Machine-learning estimates, not calculations

α-Al₂O₃ (R3̄c), defect pair of Zr incorporated on the Al sublattice and Sc incorporated on the Al sublattice (Zr_{Al}–Sc_{Al}); ML-estimated HSE06; association energy for Sc_{Al}⁰ + Zr_{Al}⁰ ⇌ (Sc_{Al}–Zr_{Al})⁰ (isolated defects minus complex) 0.42 eV